Predictions of a model fitted to DFT.

With ML-r²SCAN, we obtain for Ba5Nb2Nd2O5S12Ti2 (C2/m, No. 12) (remark: 4f levels left out) an estimated gap slope with log volume of 0.68 eV. Calculations on Ga2MnO8Te (Cmmm, No. 65) with ML-r2SCAN+U yield a log moment slope with log volume of 0.46. With ML-GGA-PBEsol, we obtain for MgB2C2 (Pbcn) a net moment of 0.000 μB/atom. Calculations on Hf4PSTe2 (P-6m2, No. 187) with ML-r²SCAN yield a universal anisotropy index of 0.50. With ML-r2SCAN+rVV10 shifted to the HSE06 gap, we obtain for bismuth(III) telluride (Bi2Te3) (C2/m, No. 12) an efficiency of an ideal solar cell 0.5 μm thick by direct absorption of 15.6 %. Calculations on a Tl-site vacancy (V_{Tl}) in N2ScTl (Pmc21, No. 26) (in the growth environment that most promotes this defect) with ML-r2SCAN with HSE06 band edges (remark: further charges may be stable) yield a formation energy with Fermi level at valence band top (charge +2) of 2.48 eV. Calculations on ditungsten pentoxide (W2O5) (Pmmn, No. 59) (T = 300 K) with ML-r2SCAN+U+rVV10 yield a median lifetime (heat carriers) of 10.1 ps. With ML-r²SCAN, we obtain for BaLaPdSi2 (I-4m2, No. 119) a colour CIELAB (L*) of 71.7.